Neural-network predictions for known or invented materials.

a silicon carbide (110) [F-43m]/rhombohedral RbTmS2(10-14) heterostructure was studied in ML-r2SCAN+rVV10 with HSE06 band edges (remark: 4f levels left out), where its band offset VBM(film) − VBM(substrate) equals 0.5 eV.
Within ML-r2SCAN+rVV10 with HSE06 band edges, a tetragonal silver aluminum sulfide (103)/orthorhombic Ca3VN3(100) heterostructure is found to have a band offset VBM(film) − VBM(substrate) of -1.7 eV.